Properties predicted by machine learning (not first-principles results):

Formula, Symmetry, System, Functional, Remark, Result
β-Mo2N(001) deposited on monoclinic Al2O3(100), -, -, ML-r2SCAN+rVV10, this method failed a lab check, W_sep 1.7 J m⁻²
Nb2Ag3, "Fm-3m, No. 225", "Ag diffusion via vacancies, path: the easiest", ML-r2SCAN on a learned potential's paths, -, activation barrier for hopping 0.4 eV
"TiN on Si(110), with Be segregated at the interface", -, -, ML-DFT-r2SCAN, -, areal energy density of the interface 1.7 J m⁻²
LuMg2, "P63/mmc, No. 194", (0001)-oriented surface, an ML model of the study of adsorption in HSE06 (starting from r2SCAN's structures), -, O adsorption energy (HSE06) -3.1 eV
Ba2InCo6O13, "C2, No. 5", -, ML-r2SCAN+U, -, shear modulus 46 GPa
Na10Co5Ge3Ru2O20, "C2/m, No. 12", -, ML-r2SCAN+U, -, conduction-band effective mass 10 m₀
orthorhombic Ba3P4(010)/spinel ZnCr2O4(100) interface, -, -, ML-r2SCAN+rVV10 with HSE06 band edges, -, valence-band edge of Ba3P4 above that of ZnCr2O4 2.1 eV
monolayer BiOI on PdBi2, -, -, ML-r2SCAN+rVV10, -, work per unit area to rigidly separate the interface 0.3 J m⁻²
Rh3Zn3Sb4, Im-3m, (211) surface, ML-DFT-r2SCAN, -, E_surf 0.8 J m⁻²
PtOs2H4, I41/a, -, ML-DFT-r2SCAN, -, Drude plasma frequency 4.8 eV
HfCuSiAs, "P4/nmm, No. 129", -, ML-DFT-r2SCAN, -, bulk modulus 138 GPa
amorphous Ga58Al21Ge21 oxynitride with 40% N, -, -, ML-DFT-r2SCAN, a learned potential made the glass, predicted electronic band gap taking tail states into account 2.5 eV
amorphous Se0.52W0.27As0.21, -, -, ML-DFT-r2SCAN, a learned potential made the glass, zero-frequency dielectric constant 13
Pr2GeO5, "P21/c, No. 14", (100)-oriented surface, an ML model of the study of adsorption in HSE06+D4 (starting from r2SCAN's structures), -, HSE06+D4 adsorption energy of hydrogen 1.1 eV
1L MoSSe (Se side down)/Pb(100), -, -, ML-r2SCAN+rVV10, -, work per unit area to rigidly separate the interface 0.4 J m⁻²
monolayer HfS2 on VN(100), -, -, ML-r2SCAN+rVV10 with HSE06 band edges, this method failed a lab check, n-type barrier height 0.3 eV
YLa2B2, "I4/mmm, No. 139", -, ML-DFT-r2SCAN, without LO-TO splitting, highest phonon wavenumber at q = 0 (without LO–TO splitting) 590 cm⁻¹
CsBa5TiAs5, "P-31m, No. 162", -, ML-r2SCAN+rVV10, without LO-TO splitting, highest phonon wavenumber at q = 0 (without LO–TO splitting) 287 cm⁻¹
TaFeSi, "P63/mmc, No. 194", (10-11)-oriented surface, ML-DFT-r2SCAN, -, work function φ 4.2 eV
Au(Mn) alloy at 900 K, -, -, ML-DFT-r2SCAN, -, grain boundary segregation free energy -0.1 eV
Y4Si4Ge2Ru5Rh5, "P4mm, No. 99", -, ML-DFT-r2SCAN, -, predicted band-gap energy 0.0 eV
Li17HoSb4Se4, "P-3m1, No. 164", -, ML-DFT-r2SCAN, -, shear modulus 31 GPa
amorphous W0.46N0.29H0.25 (density 2.262 g/cm³), -, -, ML-r2SCAN+rVV10, a learned potential made the glass, formation energy 0.0 eV atom⁻¹
amorphous Te0.47Sb0.21Ge0.21Si0.11, -, -, ML-r2SCAN+rVV10, a learned potential made the glass, modulus of elasticity in tension 25 GPa
ZrInSi, "C2/c, No. 15", (11-1)-oriented surface, ML-DFT-r2SCAN, -, meta-GGA (r2SCAN) adsorption energy for *N -1.1 eV
Rb2PdSnTe4, I4/mcm, -, ML-r2SCANh, -, predicted band-gap energy 1.5 eV
ScTiB4, "P6/mmm, No. 191", (20-21)-oriented surface, ML-RPBE, -, energy of hydrogen adsorption with the revised Perdew–Burke–Ernzerhof (RPBE) functional -0.9 eV
Li4GeO4, "Cmcm, No. 63", substitutional S on the O site, ML-r2SCAN with HSE06 band edges, further charges may be stable, (+/0) defect level above the top of the valence band 1.4 eV
FeSe, "Pnma, No. 62", "(101)-oriented surface, from the bulk band edges", ML-DFT-HSE06, -, IP 5.7 eV
SnGe3O8, "Immm, No. 71", substitutional W on the Sn site, "an ML model of the study of a defect (r2SCAN, against HSE06's band edges, with one trapped carrier's self-interaction removed)", further charges may be stable, "defect formation energy E_f (EF at midgap, most favorable chemical potentials) -1.2 eV"
AgCuInGaO4, "C2/m, No. 12", -, ML-r2SCAN+rVV10, -, "Tr(κL)/3 of the isotopically pure material at 300 K (BTE, r2SCAN functional) 15 W/mK"
KTl2YH6, "R3, No. 146", -, ML-r2SCAN+rVV10, -, conduction-band effective mass 0.6 m₀